Approximate values from a learned model for real and hypothetical materials (not first-principles results).

- Hf<sub>6</sub>Sc<sub>6</sub>Al<sub>6</sub>InPd [P2<sub>1</sub>/m]: ML-r2SCAN meta-GGA ħω_p 1.9 eV
- SrZr<sub>x</sub>Sn<sub>1−x</sub>O<sub>3</sub> (x = 0.5)/Ba<sub>x</sub>Ca<sub>1−x</sub>TiO<sub>3</sub> (x = 0.5) heterostructure, strained to PbSnO<sub>3</sub> (001): an ML model of a dielectric-dependent hybrid+SOC (remark: this method failed a lab check) valence band discontinuity ΔE<sub>v</sub> (positive if higher in the first layer) -1.0 eV
- amorphous Ge27In23La22Te28: ML-r²SCAN+rVV10 (remark: a learned potential made the glass) Young modulus 41 GPa
- Na2MgZnF6 [P21/c]: ML-HSE06, on the structure from r²SCAN+U high-frequency dielectric constant ε<sub>∞</sub> 2.0